an ML model of a dielectric-dependent hybrid with spin–orbit coupling predicts that PbZrO3/Ba0.5Sr0.5Zr0.75Sn0.25O3 on SrSnO3(001) (remark: this method failed a lab check) has a band offset VBM(first layer) − VBM(second layer) of 1.40 eV.
ML-r2SCAN+rVV10 gives AgMg(110) on top of yttrium oxide (110) (remark: this method failed a lab check) a work of interfacial separation per unit area of 1.09 J/m2.
ML-r2SCAN meta-GGA gives the (100) surface of lithium cadmium tin sulfide (Li2CdSnS4) (space group No. 12) a surface energy γ of 0.34 J/m2.
ML-r2SCAN+rVV10 with HSE06 band edges predicts that Pm-3m TbHg(100) on C2/m BaBiO3(001) (remark: this method failed a lab check; 4f levels left out) has a Schottky barrier Φn of -0.34 eV.